Within an ML model of a dielectric-dependent hybrid+SOC, the Ba<sub>0.5</sub>Sr<sub>0.5</sub>Hf<sub>0.25</sub>Sn<sub>0.75</sub>O<sub>3</sub>/PbTiO<sub>3</sub> heterojunction on a (001) NdGaO<sub>3</sub> substrate (remark: this method failed a lab check) is found to have a hole barrier from Ba<sub>0.5</sub>Sr<sub>0.5</sub>Hf<sub>0.25</sub>Sn<sub>0.75</sub>O<sub>3</sub> into PbTiO<sub>3</sub> of -1.82 eV.

Within ML-hybrid DFT (HSE06), glassy 62.7MgO-18.3Sc<sub>2</sub>O<sub>3</sub>-18.9SiO<sub>2</sub> (mol%) (remark: a learned potential made the glass) is found to have an estimated E<sub>gap</sub> (incl. tail states) of 5.09 eV.

Within ML-r2SCAN on a learned potential's paths, B migration by the vacancy mechanism in HfB (Cmcm) (path: the easiest) is found to have a migration energy ΔE<sub>m</sub> of 1.73 eV.

Within ML-r2SCAN+rVV10, NbGaCoS<sub>5</sub> (P-3m1) is found to have a plasma frequency ω<sub>p</sub> of 1.79 eV.

Within ML-r2SCAN with HSE06 band edges, a vacant oxygen site in BiCa<sub>2</sub>SbO<sub>6</sub> (C2/m) (remark: further charges may be stable) is found to have an acceptor ionization energy (0/-1) of 2.81 eV.

C<sub>10</sub>H<sub>10</sub>Ca<sub>2</sub>O<sub>12</sub> (C2/m) was studied in ML-hybrid DFT (HSE06), where its estimated band-gap energy equals 4.86 eV.

amorphous Al52La23Ti15Si10 oxide was studied in ML-hybrid DFT (HSE06) (remark: a learned potential made the glass), where its estimated E<sub>gap</sub> (incl. tail states) equals 4.83 eV.

Within ML-HSE06+SOC, the In<sub>0.25</sub>Ga<sub>0.75</sub>As<sub>0.3125</sub>P<sub>0.6875</sub>/In<sub>0.25</sub>Al<sub>0.75</sub>P heterojunction on a (001) InP substrate (remark: this method failed a lab check) is found to have a hole barrier from In<sub>0.25</sub>Ga<sub>0.75</sub>As<sub>0.3125</sub>P<sub>0.6875</sub> into In<sub>0.25</sub>Al<sub>0.75</sub>P of 0.49 eV.

Within ML-DFT (r2SCAN), InBe<sub>2</sub>AgS<sub>4</sub> (Pmn2<sub>1</sub>) (temperature: 300) is found to have a lattice contribution to the thermal conductivity at 300 K (directional average, single isotope per element, r2SCAN + BTE) of 4.3 W/m-K.

Within ML-r2SCAN+rVV10 with HSE06 band edges, a film of Ti(0001) on YF<sub>3</sub>(010) is found to have a φ<sub>Bn</sub> of 3.08 eV.

the GaAs<sub>0.75</sub>Sb<sub>0.25</sub>/InP heterojunction on a (110) Ge substrate was studied in ML-HSE06+SOC (remark: this method failed a lab check), where its electron barrier from GaAs<sub>0.75</sub>Sb<sub>0.25</sub> into InP equals -0.19 eV.

Within ML-DFT (r2SCAN), Ru<sub>2</sub>Ni<sub>5</sub> (Cccm) is found to have an E<sub>f</sub> of 0.11 eV/atom.

the BaSi<sub>6</sub>/In<sub>2</sub>AsP(110) contact was studied in ML-r2SCAN with HSE06 band edges (remark: this method failed a lab check), where its φ<sub>Bn</sub> equals -0.18 eV.

Within ML-DFT (r2SCAN), the NiB/AlP(110) contact is found to have an interfacial energy of 0.99 J/m2.

Within ML-HSE06+SOC, the Al<sub>0.6875</sub>Ga<sub>0.3125</sub>Sb/AlAs<sub>0.25</sub>Sb<sub>0.75</sub> heterojunction on a (001) GaSb substrate (remark: this method failed a lab check) is found to have a hole barrier from Al<sub>0.6875</sub>Ga<sub>0.3125</sub>Sb into AlAs<sub>0.25</sub>Sb<sub>0.75</sub> of 0.24 eV.

glassy 34.9Nb<sub>2</sub>O<sub>5</sub>-23.8Al<sub>2</sub>O<sub>3</sub>-30.2ZnO-11.1SiO<sub>2</sub> (mol%) was studied in ML-r2SCAN+rVV10 (remark: a learned potential made the glass), where its volumetric mass density equals 4.20 g/cm3.